Neural-network predictions for known or invented materials

According to ML-r2SCAN+U, monoclinic Ba₂Sr₄Ta₃Cr₃O₁₈ (space group C2, no. 5) (calculated at 300 K) has a κL (isotopically pure) of 4.7 W/(m·K).
According to ML-r2SCAN+U, triclinic Sr₃TiMn₁₀Se₃O₂₄ (space group P1̄, no. 2) (calculated at 300 K) has a κL (isotopically pure) of 2.18 W/(m·K).
According to ML-DFT-r2SCAN, Sr2Zn2O2TeS (space group P-1) (at 300 K) has a κL (isotopically pure) of 2.75 W/(m·K).
At the ML-DFT-r2SCAN level, trigonal Y₂SrO₄ (space group P3̄m1, no. 164) (temperature: 300) shows an isotope-pure κph at T = 300 K, averaged over directions (BTE, r2SCAN) of 5.6 W/(m·K).
At the ML-DFT-r2SCAN level, monoclinic K₂Na₂BeP₂ (space group C2/m, no. 12) (calculated at 300 K) shows a κL (isotopically pure) of 2.10 W/(m·K).
At the ML-DFT-r2SCAN level, SrHfN2 (space group R-3m) shows an isotope-pure κph at T = 300 K, averaged over directions (BTE, r2SCAN) of 6.9 W/(m·K).
According to ML-r2SCAN+rVV10, monoclinic Ca₃HgO₂(O₂)₂ (space group C2, no. 5) (temperature: 300) has an isotope-pure κph at T = 300 K, averaged over directions (BTE, r2SCAN) of 5.1 W/(m·K).
According to ML-DFT-r2SCAN, Sr6GeO8 (space group Fm-3m) (at 300 K) has a κL (isotopically pure) of 4.1 W/(m·K).
At the ML-DFT-r2SCAN level, Sr3BiB5Mo2O18 (space group Cc) (at 300 K) shows a κL (isotopically pure) of 1.05 W/(m·K).
At the ML-r2SCAN+rVV10 level, monoclinic ScSeS₂ (space group P2₁/m, no. 11) (calculated at 300 K) shows a κL (isotopically pure) of 4.4 W/(m·K).
According to ML-r2SCAN+rVV10, orthorhombic Ba₂ZnP₂ (space group Ibam, no. 72) (calculated at 300 K) has a κL (isotopically pure) of 2.18 W/(m·K).
At the ML-DFT-r2SCAN level, hexagonal La₅Os₃O₁₅I (space group P6₃cm, no. 185) (calculated at 300 K) shows a κL (isotopically pure) of 2.20 W/(m·K).
According to ML-r2SCAN+rVV10, trigonal Rb₂SnSb₂Se₆ (space group P3̄, no. 147) (temperature: 300) has an isotope-pure κph at T = 300 K, averaged over directions (BTE, r2SCAN) of 0.80 W/(m·K).
At the ML-DFT-r2SCAN level, triclinic Cs₄Co₃F₁₀ (space group P1̄, no. 2) shows an isotope-pure κph at T = 300 K, averaged over directions (BTE, r2SCAN) of 0.98 W/(m·K).
At the ML-DFT-r2SCAN level, tetragonal ZnIn₂SnP₄ (space group I4̄2m, no. 121) shows an isotope-pure κph at T = 300 K, averaged over directions (BTE, r2SCAN) of 42 W/(m·K).
According to ML-DFT-r2SCAN, orthorhombic Sr₃Y₆Hf₃As₂O₂₃ (space group Imma, no. 74) (calculated at 300 K) has a κL (isotopically pure) of 2.14 W/(m·K).
According to ML-DFT-r2SCAN, monoclinic Ac₂Ti₂O₇ (space group C2/m, no. 12) (calculated at 300 K) has a κL (isotopically pure) of 3.5 W/(m·K).
At the ML-DFT-r2SCAN level, monoclinic CuMg₂LaSe₄ (space group Cm, no. 8) shows an isotope-pure κph at T = 300 K, averaged over directions (BTE, r2SCAN) of 1.47 W/(m·K).
According to ML-r2SCAN+rVV10, YGaTiO5 (space group Pbam) (temperature: 300) has an isotope-pure κph at T = 300 K, averaged over directions (BTE, r2SCAN) of 6.3 W/(m·K).
According to ML-DFT-r2SCAN, trigonal GeSi₂ (space group P3̄m1, no. 164) (temperature: 300) has an isotope-pure κph at T = 300 K, averaged over directions (BTE, r2SCAN) of 85 W/(m·K).
At the ML-DFT-r2SCAN level, tetragonal SrGePtSe₂S (space group I4/m, no. 87) shows an isotope-pure κph at T = 300 K, averaged over directions (BTE, r2SCAN) of 0.91 W/(m·K).
At the ML-DFT-r2SCAN level, tetragonal SmPO₄ (samarium phosphate) (space group I4₁/a, no. 88) (calculated at 300 K) shows a κL (isotopically pure) of 9.0 W/(m·K).
According to ML-DFT-r2SCAN, monoclinic Li₄AlNbO₆ (space group C2, no. 5) (calculated at 300 K) has a κL (isotopically pure) of 3.7 W/(m·K).
At the ML-r2SCAN+rVV10 level, monoclinic Cs₃RbZr₂Ge₂ (space group C2, no. 5) shows an isotope-pure κph at T = 300 K, averaged over directions (BTE, r2SCAN) of 0.48 W/(m·K).